{"formula": "CsKLi4Sb2", "sg": "Pmm2", "xc": "ML-r2SCAN+rVV10 shifted to the HSE06 gap", "direct absorption edge (α = 1 μm⁻¹) [eV]": 1.8}
{"formula": "AsNbO7Ti", "sg": "C2", "xc": "ML-r2SCAN+rVV10 shifted to the HSE06 gap", "direct absorption edge (α = 1 μm⁻¹) [eV]": 4.2}